intermetallic Y₂PdZn₂ in C2/c | ML-DFT-r2SCAN | A_U: 1.6
YPdGa₂B (yttrium palladium gallium boride) in I4̄m2 | ML-DFT-r2SCAN | A_U: 0.23
intermetallic LaIn₃ in Pm3̄m | ML-DFT-r2SCAN | A_U: 0.07
Na₃BiH₇ (sodium bismuth hydride) in C2 | ML-DFT-r2SCAN | A_U: 0.7
Mg3ZnIr2Sn3 in P-62m | ML-DFT-r2SCAN | A_U: 0.4
Ba₂MgSi₈Ir₆ in I4/m | ML-DFT-r2SCAN | A_U: 0.4
Li₁₆C₃Se₃S₆O₂ in R3̄m | ML-DFT-r2SCAN | A_U: 0.4
TeS₂ in P6̄2c | ML-r2SCAN+rVV10 | A_U: 2.4
intermetallic Gd₃Pt₄Sn₇ in C2/m | ML-DFT-r2SCAN | A_U: 0.3
Sc₂CuS₄ (scandium copper sulfide) in P2₁/m | ML-DFT-r2SCAN | A_U: 1.0
KBa₂Fe₂N₃ (potassium barium iron nitride) in C2/c | ML-DFT-r2SCAN | A_U: 1.3
Ca₄Zr₃GeN₈ in I4mm | ML-DFT-r2SCAN | A_U: 0.3
ScHf₂B₆ (scandium hafnium boride) in P6/mmm | ML-DFT-r2SCAN | A_U: 0.11
Cu8Ag12Ge5Au25 in I-4 | ML-DFT-r2SCAN | A_U: 1.0
NbHfB (niobium hafnium boride) in Cmcm | ML-DFT-r2SCAN | A_U: 0.4
Y₆Sc₂TeAsS₈ in P4/nmm | ML-r2SCAN+rVV10 | A_U: 1.2
intermetallic Ba₆RhPtAu₂ in R3 | ML-DFT-r2SCAN | A_U: 0.21
Hf₄In₂C (hafnium indium carbide) in I4₁/amd | ML-DFT-r2SCAN | A_U: 0.3
C₂H₃AgBr₆O₂ in P2₁/c | ML-r2SCAN+rVV10 | A_U: 1.0
Mn₃B₃IrRh₂ in P2/m | ML-DFT-r2SCAN | A_U: 0.5
RbMg3Be3N3F4 in Pm | ML-DFT-r2SCAN | A_U: 2.2
intermetallic Al₅TiIn₂ in Amm2 | ML-DFT-r2SCAN | A_U: 0.3
Mg₄Al₂Te₇ (magnesium aluminum telluride) in C2 | ML-r2SCAN+rVV10 | A_U: 0.7
Sc2Pd9Cu in P4/mmm | ML-DFT-r2SCAN | A_U: 1.6